Estimates from a network trained on simulations for real and hypothetical materials

At the ML model of a dielectric-dependent hybrid + SOC level, the β-Al1.25Ga0.75O3–β-Al1.5Ga0.5O3 heterointerface, (001) orientation, at the in-plane lattice constant of β-AlGaO3 (remark: this method failed a lab check) shows a valence band offset (β-Al1.25Ga0.75O3 relative to β-Al1.5Ga0.5O3) of 0.1 eV.
According to ML-r2SCAN+rVV10, amorphous In–Ge–S (24 at.% In, 19 at.% Ge and 57 at.% S) (remark: a learned potential made the glass) has a density of 4.1 g/cc.
At the ML-DFT (r2SCAN) level, AlZrTaO6 in Pc shows a predicted bandgap of 3.8 eV.
According to ML-r2SCAN+rVV10, bilayer SeAs2 (remark: this method failed a lab check) has a work of adhesion of 0.31 J/m².
According to ML-DFT (r2SCAN), the (001) NaLaCr2O8 surface in I-4m2 has a γ_surf of 0.4 J/m².
At the ML-DFT (r2SCAN) level, TaFe2Al8 in C2/m shows a formation energy from the elements of -0.2 eV atom⁻¹.
According to ML-r2SCANh, Ba11Li6Si7 in R-3m has a static dielectric constant ε0 of 31.
According to ML-DFT (r2SCAN), LiAg7F14 in Pbcm has a shear modulus of elasticity of 17 GPa.